Approximate values from a learned model for materials that may not exist (not calculations).

Formula & Space group & Case & Theory & Result \\
\hline
F-43m silicon carbide (110)/Pm-3m Ca3BiN(100) heterojunction & - & - & ML-r2SCAN+rVV10 with HSE06 band edges & valence-band edge of SiC above that of Ca3BiN -1.67 eV \\
trigonal TbRu2P2 & P-3m1 & - & ML-r²SCAN & formation enthalpy -1.06 eV atom⁻¹ \\
ScMnNiP2 & I-4m2 & - & ML-r²SCAN & resistivity ρ at 300 K 38.6 μΩ·cm \\
monoclinic ordered CdAs0.25P0.75 & P21 & (11-1) facet & ML-r2SCAN+rVV10 & valence band maximum below the vacuum level 4.77 eV \\
Zr3Mg2V & P3m1 & - & ML-r²SCAN & incompressibility 71 GPa \\
orthorhombic AgTeCo2F8 & Amm2 & - & ML-r2SCAN+U & estimated energy gap 0.46 eV \\
Nb2IrNi & Fm-3m & - & ML-r2SCAN, from the Fermi surface & average plasma frequency 5.84 eV \\
H4AlBO2N2 & Pbca & (001) surface & ML-r²SCAN & surface energy per unit area 0.50 J m⁻² \\